These calculated values have been blurred a little, so none is exact

Q: What does approximate HSE06 give for the sulfur–sulfur complex (SC–SC) in 4H-silicon carbide (#186) (remark: S_C–S_C(+4) may not be converged)?
A: The binding energy (positive if they attract) (S_C(+2) + S_C(+2) → S_C–S_C(+4)) is -1.77 eV.

Task: estimate the approximate HSE06 result for O on S's site next to interstitial H in 2H-MoS2 (P63/mmc).
Answer: binding energy (positive if they attract) (O_S(0) + H_i(+1) → O_S–H_i(+1)) 1.23 eV